Surrogate-model predictions for possibly hypothetical materials (not first-principles results):

Q: What does ML-r2SCAN+rVV10 with HSE06 band edges give for AgGaTe$_2$(110) [I$\bar{4}$2d] covered by Cu$_2$GeS$_3$(010) [Cc]?
A: The valence offset (film less substrate) is 0.0 eV.

Q: What does ML-r2SCAN+rVV10 with HSE06 band edges give for Y$_2$SiO$_5$(10$\bar{1}$) [C2/c] covered by La$_2$O$_2$Se(0001) [P$\bar{3}$m1]?
A: The valence offset (film less substrate) is 2.4 eV.

Q: What does ML-r2SCAN+rVV10 with HSE06 band edges give for RbLuO$_2$(0001) [R$\bar{3}$m] covered by ZnSiAs$_2$(110) [I$\bar{4}$2d]?
A: The valence offset (film less substrate) is -0.4 eV.

Q: What does ML-r2SCAN+rVV10 with HSE06 band edges give for B$_2$O$_3$(10$\bar{1}$1) [P3$_1$21] covered by LiF(100) [Fm$\bar{3}$m], lattice match 2?
A: The valence offset (film less substrate) is -0.5 eV.